Estimated by a model fitted to DFT

surrogate r2SCAN+rVV10 predicts that a Ce(111) coating on S-terminated Ti2SC(0001) (211 MAX type) (remark: this method has passed no lab check, and failed one on pairs that react) has a work of separation of 2.89 J/m².
surrogate r2SCAN+rVV10 gives Fe(110) on a SrMg2As2(10-11) substrate (remark: this method failed a lab check: work of separation) a work of separation of 1.41 J/m².
surrogate r2SCAN+rVV10 predicts that ScSb(100) on a CrB(111) substrate has a work of separation of 2.08 J/m².
surrogate r2SCAN+rVV10 gives cubic CdSe(100) on a TlInSe2(211) substrate a work of separation of 0.54 J/m².
surrogate r2SCAN+rVV10 predicts that ZrTe5(010) on a NbSi2(10-11) substrate has a work of separation of 1.13 J/m².
surrogate r2SCAN+rVV10 gives ZrMo2O8(001) on an IrP3(110) substrate a work of separation of 1 J/m².
surrogate r2SCAN+rVV10 predicts that Ba3Nb2O8(0001) on a MgCl2(0001) substrate has a work of separation of 0.25 J/m².
surrogate r2SCAN+rVV10 gives SrPd5(10-10) on a Ru(10-10) substrate a work of separation of 4.23 J/m².
surrogate r2SCAN+rVV10 gives ScS(100) on a CuAu(001) substrate a work of separation of 1.71 J/m².
surrogate r2SCAN+rVV10 predicts that Pb(111) on a CaSO4(100) substrate (remark: this method failed a lab check: work of separation) has a work of separation of 0.31 J/m².
surrogate r2SCAN+rVV10 predicts that P63/mmc Ti2GaN(0001) on Fm-3m Co2MnSi(111) has a work of separation of 4.89 J/m².
surrogate r2SCAN+rVV10 predicts that P6/mmm BaAg5(11-21) on Fm-3m LaN(100) (remark: this method failed a lab check: work of separation) has a work of separation of 1.09 J/m².
surrogate r2SCAN+rVV10 predicts that Ta2Ni(110) on a RbTbSe2(0001) substrate (remark: this method failed a lab check: work of separation) has a work of separation of 0.54 J/m².
surrogate r2SCAN+rVV10 predicts that Pb(001) on MgO(110) (rock salt structure) (remark: this method failed a lab check: a work of adhesion's change between two substrates) has a work of separation of 0.79 J/m².
surrogate r2SCAN+rVV10 predicts that Mo2N(001) on a Sr(10-10) substrate has a work of separation of 1.73 J/m².
surrogate r2SCAN+rVV10 predicts that a TiAl(101) coating on HfN(001) (rock salt type) (remark: this method has passed no lab check, and failed one on pairs that react) has a work of separation of 2.56 J/m².
surrogate r2SCAN+rVV10 gives HfSe2(0001) on a Cs2GeF6(111) substrate a work of separation of 0.18 J/m².
surrogate r2SCAN+rVV10 gives BaPbO3(001) on a GaSb(110) substrate a work of separation of 1.94 J/m².
surrogate r2SCAN+rVV10 gives Rh(110) on a BaPd(010) substrate a work of separation of 2.2 J/m².
surrogate r2SCAN+rVV10 predicts that a K(110) coating on KBr(110) (rock salt type) (remark: this method failed a lab check: a work of adhesion's change between two substrates) has a work of separation of 0.27 J/m².
surrogate r2SCAN+rVV10 gives cubic GeTe(111) on a Gd2Sn2O7(110) substrate a work of separation of 0.59 J/m².
surrogate r2SCAN+rVV10 gives Ta2C(01-11) on a Sn2S3(101) substrate (remark: this method failed a lab check: work of separation) a work of separation of 1.61 J/m².
surrogate r2SCAN+rVV10 predicts that Fm-3m InTe(111) on Pnma Ni3B(010) has a work of separation of 2.65 J/m².
surrogate r2SCAN+rVV10 gives Ga(111) on a NiSi(111) substrate a work of separation of 2.77 J/m².
surrogate r2SCAN+rVV10 gives P4/mmm MnAl(001) on I-42d CuPN2(110) (remark: this method failed a lab check: work of separation) a work of separation of 2.67 J/m².
surrogate r2SCAN+rVV10 gives PdHg(101) on a TiAl3(001) substrate a work of separation of 2.85 J/m².
surrogate r2SCAN+rVV10 gives NiSb2(010) on a Pt3Si(110) substrate a work of separation of 1.99 J/m².
surrogate r2SCAN+rVV10 gives Ti2GaN(0001) on a TlInS2(0001) substrate (remark: this method failed a lab check: work of separation) a work of separation of 0.96 J/m².
surrogate r2SCAN+rVV10 gives SrHg(111) on a BaPd(010) substrate a work of separation of 1.04 J/m².
surrogate r2SCAN+rVV10 gives P4/nmm LaOF(101) on R-3m KTbS2(0001) a work of separation of 0.34 J/m².
surrogate r2SCAN+rVV10 gives Cu3Au(110) on a ThTe(111) substrate a work of separation of 3.1 J/m².
surrogate r2SCAN+rVV10 gives Sr3As4(110) on an AgIn5Se8(001) substrate a work of separation of 0.73 J/m².